Machine-learning estimates, not calculations

Compound & Space group & Case & Method & Remark & Result \\
\hline
HfZrO4 & Pc & Ag on Zr's site next to In on Hf's site, an ordered alloy & estimated DFT-HSE06 & shallow levels aren't counted & trap level E$_{t}$ − E$_{v}$ (0/-) 0.92 eV \\
Al1 N1 & - & complex of Al-site La and Al-site Sn & ML-estimated DFT-HSE06 & shallow levels aren't counted & trap level E$_{t}$ − E$_{v}$ (2+/+) 0.14 eV \\